Rough figures, taken from calculations and perturbed at random.

For single-layer WS2/ZrSiS (remark: this method failed a lab check: a barrier's change between two contacts, against spectra), we find the approximate r2SCAN+rVV10 with HSE06 band edges hole barrier height to be 0.9 eV.
Approximate HSE06 E(+/0) - E_VBM for S on C's site next to interstitial F in 4H-SiC (P63mc): 2.82 eV.
If approximate HSE06 is used for W interstitial migration in 4H-SiC (q = 0), the resulting energy barrier for migration within the (0 0 1) plane is 2.84 eV.
For BaCu2O2 (100) (I4_1/amd) on top of Zn2PN3 (100) (Cmc2_1), the approximate r2SCAN+rVV10 work of interfacial separation is about 1.7 J/m^2.
With the approximate HSE06 functional, the ΔE_seg (bulk Si → interface) for Tl in place of Ge or Si at the interface of Ge on Si(110) (1.59×10¹⁴ per cm²) works out to about -0.37 eV.
For S_As at the Al0.5Ga0.5As/GaAs(001) interface (at a coverage of 1.56 × 10¹⁴ atoms cm⁻²), the bulk-to-interface segregation energy ΔE_seg (Al0.5Ga0.5As bulk reference) at the approximate r²SCAN level of theory is about -0.07 eV.
Q: What is the approximate HSE06 (VASP, unrelaxed) energy of segregation from the bulk for phosphorus incorporated interstitially in an amorphous Zr0.50Si0.50 film contacting Si (site 2 of sample 2, with 3 zirconium and 3 silicon neighbors)? A: about 0.04 eV.
With the approximate r²SCAN functional, the energy at the top of the highest solute-atom jump for V(Si)-mediated P(Si) diffusion in orthorhombic NiSi works out to about 0.3 eV.
